# Estimates from a network trained on simulations (not first-principles results)

Crystal  Symmetry  Case  Functional  Remark  Result
orthorhombic P(010) with a tetragonal HfSiO4(100) overlayer  -  -  ML-r²SCAN+rVV10 with HSE06 band edges  -  valence offset (film less substrate) -4.51 eV
monoclinic Ga3ScSb4  Cm, #8  native Ga interstitial  ML-DFT-HSE06  further charges may be stable  transition level above valence band (+1/0) 0.90 eV
Os(10-10)/ML PdSe2 junction  -  -  ML-r²SCAN+rVV10  -  unrelaxed work of separation 4.60 J/m²
rhombohedral MgSc2Te4  R-3m, #166  (0001) surface plane, from the bulk band edges  ML-r²SCAN+rVV10  -  ionization potential 5.71 eV